Machine-learning estimates, not calculations

- SrZnF4(001) covered by Zr2InN(0001): ML-r2SCAN+rVV10 (remark: this method failed a lab check: work of separation) work per unit area to separate the interface into two free surfaces 2.09 J/m2
- Ir3Si4(100) covered by AlB2-type YSi2(10-11): ML-r2SCAN+rVV10 work per unit area to separate the interface into two free surfaces 2.28 J/m2